Machine-learning estimates, not calculations

Ni3Se2(10-11) (R32) deposited on ScNi2(100) (Fd-3m) by ML-estimated r2SCAN+rVV10 → interface separation energy 2.79 J/m2
HoTl(111) (Pm-3m) deposited on HfB2(0001) (P6/mmm) by ML-estimated r2SCAN+rVV10 → interface separation energy 3.75 J/m2
ZrMo2(110) (Fd-3m) deposited on NdRhO3(100) (Pnma) by ML-estimated r2SCAN+rVV10 (remark: this method failed a lab check: work of separation) → interface separation energy 5.14 J/m2
Pm-3m RuAl(111) on P42/nmc HfO2(001) by ML-estimated r2SCAN+rVV10 (remark: this method failed a lab check: work of separation) → interface separation energy 1.86 J/m2
Au(111) on Si-ended W5Si3(110) (W5Si3 structure) by ML-estimated r2SCAN+rVV10 (remark: this method has passed no lab check, and failed one on pairs that react) → work of interfacial separation per unit area 2.28 J/m2
TiTe2(0001) (P-3m1) deposited on NbIr3(100) (Pm-3m) by ML-estimated r2SCAN+rVV10 → interface separation energy 2.04 J/m2
LaMg(110) (Pm-3m) deposited on Ta4AlC3(0001) (P6_3/mmc) by ML-estimated r2SCAN+rVV10 → interface separation energy 2.88 J/m2
AgInSe2(110) (I-42d) deposited on InAs(110) (F-43m) by ML-estimated r2SCAN+rVV10 → interface separation energy 1.08 J/m2